Estimates only: a machine-learned model predicted what each named method would give, and no value below is a calculation or measurement. Some random noise has been added.

With the estimated HSE06 functional, the pair stabilization energy (energy saved by combining two neutral defects into a neutral complex) for F occupying one Si site as a nearest neighbour of Cr at a site normally held by Ge in SiGe (F-43m) works out to 2.0 eV.
We report the estimated HSE06 neutral complex binding energy for Al on a host lattice site and a single Cl interstitial in adjacent positions in the silicon lattice as about 1.30 eV.
Q: What is the estimated HSE06 defect-pair binding energy (all species neutral, positive for attraction) for a single Fe interstitial as a nearest neighbour of the Zr-on-Ge substitution in SiGe, ordered as zinc blende (the real alloy is random)? A: about 1.89 eV.
Method: estimated HSE06; property: pair binding energy (neutral charge states, negative if unbound); structure: the 1NN complex of N at a site normally held by Si with the Au-on-Si substitution in Si (Fd-3m); value: 1.8 eV.
Note that the estimated HSE06 binding energy (cost of moving the two defects far apart, all species neutral) for the 1NN complex of one Se atom in place of a host Ge atom with an extra W atom between lattice sites in Ge is 1.44 eV.
The estimated HSE06 pair binding strength (energy by which the neutral pair lies below its separate neutral constituents) for one Cd atom in place of a host Ge atom and a single Ru interstitial on neighbouring sites in SiGe, ordered as zinc blende (the real alloy is random) is 2.1 eV.
With estimated HSE06, the complex binding energy (sum of the two neutral formation energies minus that of the neutral pair) for Sc on a host lattice site and vanadium on the Si sublattice in adjacent positions in the silicon lattice is 3.2 eV.
Going by estimated HSE06, the total binding energy for a cluster of one P and three Al substituted next to a vacancy in germanium (remark: all defects neutral) should be about 2.96 eV.
The value we adopt for the estimated HSE06 binding energy (separated minus paired, all defects neutral) of the 1NN complex of substitutional Li with substitutional H in Si (Fd-3m) is about 2.5 eV.
In the estimated HSE06 description of the Ag_i defect added to a complex of one vacancy and one Ga on adjoining lattice sites in silicon (remark: all defects neutral), the binding energy of the added interstitial is 4.3 eV.
At the estimated HSE06 level, the neutral binding energy (referenced to the two isolated neutral defects, positive if pairing is favoured) for germanium containing a substitutional N atom and an interstitial W atom as nearest neighbours is 3.3 eV.
The pair stabilization energy (energy saved by combining two neutral defects into a neutral complex) for the Hf_i defect next to Ta substituting for Si in Si (Fd-3m), according to estimated HSE06, is about 1.9 eV.
For the neutral-state binding energy of a defect pair in SiGe with the La_Ge substitutional defect next to an interstitial Sc atom, estimated HSE06 yields 2.87 eV.
The estimated HSE06 value of the interstitial trapping energy for the complex formed when a single O interstitial joins a single As3V defect in germanium (remark: all defects neutral) is 0.99 eV.
Our estimated HSE06 estimate of the binding energy (energy released when two neutral defects form a neutral pair) for the 1NN complex of Mn at a site normally held by Si with Sn on a host lattice site in silicon is 0.4 eV.
Based on estimated HSE06, the defect-pair binding energy (all species neutral, positive for attraction) for a complex of one Mn atom in place of a host Si atom and substitutional S at nearest-neighbour separation in Si (Fd-3m) is estimated at about 2.5 eV.
For reference, the estimated HSE06 total complex binding energy (summed formation energies of the neutral constituents minus that of the neutral cluster) for the vacancy-centred Mg2NV cluster in silicon is about 5.9 eV.
